Rough figures, taken from calculations and perturbed at random

[approximate HSE06 hybrid DFT] cuprite Cu2O (space group Pn-3m), interstitial phosphorus (P_i) diffusion, charge state +1 (remark: At the highest saddle the closed shell isn't the lowest electronic state): migration barrier (in all three dimensions) = 1.75 eV
[approximate r2SCAN meta-GGA] rhombohedral YOF (space group R-3m), yttrium-vacancy-assisted migration of yttrium-site iron, charge state -3, unpaired electrons: 5: migration barrier (within the (0 0 1) plane) = 3.26 eV
[approximate HSE06 hybrid DFT] ZnO (space group P63mc), Ga migration by the interstitial mechanism, wurtzite, charge +3 (remark: In r2SCAN a form with the displaced host atom further from the guest, or the host further rearranged, lies up to 0.3 eV below the lowest compact form): migration barrier (within the (0 0 1) plane) = 1.39 eV
[approximate HSE06 hybrid DFT] zinc-blende ZnSe (space group F-43m), interstitial hafnium (Hf_i) diffusion, charge state +4 (remark: In r2SCAN a form with the displaced host atom further from the guest, or the host further rearranged, lies up to 0.1 eV below the lowest compact form): migration barrier (in all three dimensions) = 0.52 eV
[approximate HSE06 hybrid DFT] monoclinic ZrO2 (space group P2_1/c), interstitial zinc (Zn_i) diffusion, charge state 0: migration barrier (at least along [0 1 0]) = 2.57 eV
[approximate HSE06 hybrid DFT] rock-salt MgO (space group Fm-3m), oxygen-vacancy-assisted migration of oxygen-site sulfur, charge state +2: migration barrier (in all three dimensions) = 2.52 eV
[approximate HSE06 hybrid DFT] zinc-blende GaP (space group F-43m), gallium-vacancy-assisted migration of gallium-site boron, charge state -3 (remark: The lowest form's or the saddle's largest moves, in the smaller cell and then in HSE06, add up to over 0.8 Å, so HSE06's value is less sure): migration barrier (in all three dimensions) = 3.55 eV
[approximate HSE06 hybrid DFT] SiO2 (space group P3221), H migration by the interstitial mechanism, α-quartz, charge -1: migration barrier (along [0 0 1]) = 0.61 eV
[approximate r2SCAN meta-GGA] wurtzite AlN (space group P6_3mc), interstitial palladium (Pd_i) diffusion, charge state 0: migration barrier (within the (0 0 1) plane) = 0.7 eV
[approximate HSE06 hybrid DFT] fluorite-type CaF2 (space group Fm-3m), interstitial cobalt (Co_i) diffusion, charge state +2, unpaired electrons: 3 (remark: By the program's test, r2SCAN's top is a crossing of two electronic states, and not a smooth saddle): migration barrier (in all three dimensions) = 2.9 eV
[approximate r2SCAN meta-GGA] zinc-blende BN (space group F-43m), interstitial manganese (Mn_i) diffusion, charge state +2, unpaired electrons: 1 (remark: If the spin changes on the way, to 3 unpaired electrons, the barrier in r2SCAN could be as low as 2.72 eV; If the spin changes on the way, to 3 unpaired electrons, the barrier in HSE06 could be as low as 2.59 eV): migration barrier (in all three dimensions) = 2.47 eV
[approximate r2SCAN meta-GGA] rutile GeO2 (space group P4_2/mnm), interstitial carbon (C_i) diffusion, charge state +2: migration barrier (in all three dimensions) = 3.29 eV